Surrogate-model predictions

Tl(10-11) [P6_3/mmc] on a Nb3Se4(10-10) [P6_3/m] substrate by surrogate r2SCAN+rVV10 -> work of separation 1 J m-2
SrPd5(10-10) [P6/mmm] on an YOF(0001) [R-3m] substrate by surrogate r2SCAN+rVV10 (remark: this method failed a lab check: work of separation) -> work of separation 0.6 J m-2
Ag2F(01-11) [P-3m1] on a Hf5Te4(110) [I4/m] substrate by surrogate r2SCAN+rVV10 -> work of separation 1.5 J m-2
Zn(0001) on Ta2B(101) (CuAl2 type) by surrogate r2SCAN+rVV10 (remark: this method has passed no lab check, and failed one on pairs that react) -> work of separation 3.2 J m-2
I4/m Ta4N5(100) on Cmcm ScSi(010) by surrogate r2SCAN+rVV10 -> work of separation 2.5 J m-2
TiAlN2(001) [P4/mmm] [rock salt (100)] on a NbO(110) [Pm-3m] substrate by surrogate r2SCAN+rVV10 -> work of separation 2.1 J m-2
SrNb4O6(001) [P4/mmm] on a Ga2O3(100) [C2/m] substrate by surrogate r2SCAN+rVV10 (remark: this method failed a lab check: work of separation) -> work of separation 1.5 J m-2
Pm-3n Nb3Pt(110) on I-42d AgInTe2(110) by surrogate r2SCAN+rVV10 (remark: this method failed a lab check: work of separation) -> work of separation 2.4 J m-2
Mo2GaC(10-10) [P6_3/mmc] on a B6As(10-11) [R-3m] substrate by surrogate r2SCAN+rVV10 (remark: this method failed a lab check: work of separation) -> work of separation 1.9 J m-2
V6Si5(011) [Ibam] on a NiSb2(110) [Pnnm] substrate by surrogate r2SCAN+rVV10 -> work of separation 2.8 J m-2
Au(100) [Fm-3m] on a Fe3O4(100) [Fd-3m] substrate by surrogate r2SCAN+rVV10 -> work of separation 1.9 J m-2
PbO(100) [Pbcm] on a GeO2(10-10) [P3_121] substrate by surrogate r2SCAN+rVV10 -> work of separation 1 J m-2